Estimates, from a fitted model

# ML-estimated thermal conductivity [W/(m K)]; ML-estimated bulk modulus K [gigapascals]; ML-estimated formation enthalpy [eV per atom]
ZnSb2Cl8 | 0.59 15.3 -1.07
Sr₃In₀.₂Al₀.₈As₃ | 1.18 44.5 -1.16
Li₄CdP₂ | 3.16 39.4 -0.66
TeS | 1.91 17.0 0.00
ordered Al₀.₈₇₅In₀.₁₂₅As | 15.2 72 -0.55
SrSnAs₂O₈ (C2/m) | 3.79 59 -2.00
Fe₃Ni₃As₄ | 6.8 126 -0.26
MgZnTe2 | 4.35 43.3 -0.81
NaCl0.92N0.08O4 | 1.70 22.6 -0.66
CdIHg₅C₄N₂O₄ | 0.82 27.5 -0.42
Sc0.89Yb0.11BO3 | 11.2 166 -3.36
BiMgNb | 5.5 72 -0.21
Fe2P4H3Ga3O18 | 2.31 82 -2.13
Yb₅In₂Bi₆ | 5.4 54 -0.71
Zn0.9Mg0.1Se | 5.3 63 -0.92
KAl₃In₂O₈ | 4.91 128 -2.74
Rb₃Bi₁.₃Sb₀.₇Br₉ | 0.275 14.3 -1.28
Mn₂.₅Co₀.₅Si₀.₃₁P₀.₆₉ | 4.66 129 -0.39
La₂Be₂SiO₇ (P-42₁m) | 3.40 147 -3.51
Ca₁.₀₀₈Mg₀.₉₈₄Mn₀.₀₀₃Fe₀.₀₀₄₇Ni₀.₀₀₀₃C₂O₆ | 5.7 98 -2.39
RbBaBr3 | 0.74 17.2 -2.38
BO | 64 43.1 -2.08
InCo5P | 15.6 175 -0.20
Zr₀.₈₉Y₀.₁₁O₁.₉₂₆ | 2.72 182 -3.79
magnesium metastannate | 11.5 163 -2.44
Sr₅Si₂P₆ | 1.90 53 -1.08
AsBrF8 | 1.12 10.8 -1.63
Cu₃NbS₂.₇Se₁.₃ | 2.87 43.7 -0.67
CeBiSe₂O | 0.82 71 -1.80
AlCr₀.₉Ni₀.₁Pt₂ | 12.1 208 -0.66
Al₀.₉In₀.₁AgTe₂ | 0.92 42.7 -0.42
Cr₀.₃₁Mn₀.₆₉S | 2.43 64 -0.96